Surrogate-model predictions

beta-Si₃N₄, yttrium-oxygen pair (Y(Si)–O(N))
functional: ML-predicted hybrid DFT (HSE06)
binding energy (positive if they attract) (between neutral defects): 5.23 eV

m-HfO₂, fluorine-arsenic pair (Fᵢ–As(O))
functional: estimated hybrid DFT (HSE06)
binding energy (positive if they attract) (As_O(+1) + F_i(-1) → As_O–F_i(0)): 1.64 eV

CuAu-I ordered In₀.₅Ga₀.₅As, tantalum-lithium pair (Ta(Ga)–Li(In)), alloy in an ordered configuration
functional: ML-predicted hybrid DFT (HSE06)
binding energy (positive if they attract) (between neutral defects): 1.92 eV

diamond cubic Si (space group Fd3̄m), silicon-beryllium pair (Siᵢ–Be(Si))
functional: estimated hybrid DFT (HSE06)
binding energy (positive if they attract) (Be_Si(-2) + Si_i(+2) + h⁺ → Be_Si–Si_i(+1)): 3.23 eV

ordered Hf₀.₅Zr₀.₅O₂ (space group Pc), yttrium-tellurium pair (Y(Hf)–Te(O)), alloy in an ordered configuration
functional: estimated hybrid DFT (HSE06)
binding energy (positive if they attract) (Te_O(+6) + Y_Hf(-1) → Te_O–Y_Hf(+5)): 1.3 eV

sapphire (Al₂O₃), scandium-nitrogen pair (Sc(Al)–N(O))
functional: ML-predicted hybrid DFT (HSE06)
binding energy (positive if they attract) (N_O(+1) + Sc_Al(0) → N_O–Sc_Al(+1)): 0.38 eV

bixbyite In2O3 (space group Ia-3), Sn on In's site next to interstitial Cr
functional: ML-hybrid DFT (HSE06)
binding energy (positive if they attract) (Sn_In(+1) + Cr_i(+3) → Sn_In–Cr_i(+4)): -1.13 eV

α-quartz SiO₂ (space group P3₂21), vacancy-carbon pair (V(Si)–C(O))
functional: estimated hybrid DFT (HSE06)
binding energy (positive if they attract) (C_O(-1) + v_Si(-2) → C_O–v_Si(-3)): 3.58 eV

2H-AlN, beryllium-tin pair (Beᵢ–Sn(Al))
functional: ML-hybrid DFT (HSE06)
binding energy (positive if they attract) (Sn_Al(+1) + Be_i(0) → Sn_Al–Be_i(+1)): 1.1 eV

4H-SiC, tin-phosphorus pair (Sn(Si)–P(Si))
functional: surrogate hybrid DFT (HSE06)
binding energy (positive if they attract) (P_Si(+1) + Sn_Si(0) → P_Si–Sn_Si(+1)): 0.03 eV

monoclinic Ga₂O₃, sodium-beryllium pair (Naᵢ–Beᵢ)
functional: ML-estimated hybrid DFT (HSE06)
binding energy (positive if they attract) (Fermi level at the host's own trapped hole's level): -0.56 eV

B4 ZnO, zinc-phosphorus pair (Znᵢ–P(O))
functional: ML-estimated hybrid DFT (HSE06)
binding energy (positive if they attract) (between neutral defects): 2.82 eV